compound  space group  theory  B_0 [GPa]
HfZrSnC  P63mc  ML-r2SCAN  141
Mn2Nb3Si9Ni4  P1  ML-PBEsol  195
Ca4MgSc2SbO10  Amm2  ML-r2SCAN  130
CrPt6B  P4/mmm  ML-r2SCAN  243
ordered Na0.5Li3.5FeRh5S11  P-3  ML-r²SCAN+U  81
BaRhGe  P4/nmm  ML-r²SCAN+rVV10  30.6
ordered GaSn2Te0.5S4.5  Pm  ML-r²SCAN+rVV10  29.3
Mo2P2O7  C2/c  ML-r2SCAN  114
Na8Mg3CoTe8  Ibam  ML-r²SCAN+rVV10  23.5
LaCe2P3  Pnma  ML-r2SCAN  70
NaLi6Cu6  Immm  ML-r²SCAN+rVV10  46.6
Ta3Ru8Ti3Sn2  R-3m  ML-r²SCAN+rVV10  245
Sc5AsS6  P-1  ML-r2SCAN  69
K3LiZn2F9  P-3m1  ML-r2SCAN  66
Mo4ZnAl3  R3  ML-r2SCAN  186
Ba3Sc2Mg2  R-3m  ML-r2SCAN  17.9